Machine-learning estimates, not calculations

Calculations on cubic Ba3SnO (100)/orthorhombic ScGe2 (010) with ML-estimated r²SCAN+rVV10 yield a W_sep of 1.86 J/m².
Calculations on Fm-3m RbBr(100) on Pnma P2O5(100) with ML-estimated r²SCAN+rVV10 yield a W_sep of 0.16 J/m².
Calculations on R32 Ni3S2(01-12) on P42/mnm GeO2(110) with ML-estimated r²SCAN+rVV10 (remark: this method failed a lab check: work of separation) yield a W_sep of 1.22 J/m².
With ML-estimated r²SCAN+rVV10, we obtain for V (110) on Y-terminated aluminium diboride-type YB2 (0001) (remark: this method has passed no lab check, and failed one on pairs that react) a W_sep of 3 J/m².
Calculations on trigonal SrMg2Bi2 (0001)/rhombohedral MoS2 (0001) with ML-estimated r²SCAN+rVV10 yield a W_sep of 0.38 J/m².
With ML-estimated r²SCAN+rVV10, we obtain for hexagonal NbN (10-10)/rhombohedral SrCN2 (11-20) (remark: this method failed a lab check: work of separation) a W_sep of 0.93 J/m².
Calculations on P63/mmc Zr(10-10) on I41/amd CaCrO4(110) with ML-estimated r²SCAN+rVV10 (remark: this method failed a lab check: work of separation) yield a W_sep of 5.67 J/m².
Calculations on α-Pt2Si (100)/antiperovskite Ti3AlN (110) with ML-estimated r²SCAN+rVV10 yield a W_sep of 4.71 J/m².
With ML-estimated r²SCAN+rVV10, we obtain for Fm-3m Rh2P(111) on I4/mmm Ba2HfS4(001) (remark: this method failed a lab check: work of separation) a W_sep of 1.09 J/m².
With ML-estimated r²SCAN+rVV10, we obtain for Ia-3 In2O3(110) on P2/c ZnWO4(110) a W_sep of 1.59 J/m².
With ML-estimated r²SCAN+rVV10, we obtain for hexagonal La10Si8O3 (10-10)/hexagonal Nb4AlC3 (0001) a W_sep of 2.8 J/m².
Calculations on α-Ga (001)/trigonal Sb2Te (0001) with ML-estimated r²SCAN+rVV10 yield a W_sep of 0.68 J/m².
Calculations on P63/mmc Ti3SiC2(0001) on Im-3m Nb(111) with ML-estimated r²SCAN+rVV10 yield a W_sep of 5.14 J/m².
With ML-estimated r²SCAN+rVV10, we obtain for bcc W (110)/rhombohedral RbNdSe2 (10-11) (remark: this method failed a lab check: work of separation) a W_sep of 1.19 J/m².
Calculations on Fd-3m MgCu2(110) on I-42d SiO2(110) with ML-estimated r²SCAN+rVV10 (remark: this method failed a lab check: work of separation) yield a W_sep of 1.9 J/m².
With ML-estimated r²SCAN+rVV10, we obtain for Pm-3m Cu3Au(111) on Pm-3m VRh3(100) a W_sep of 3.88 J/m².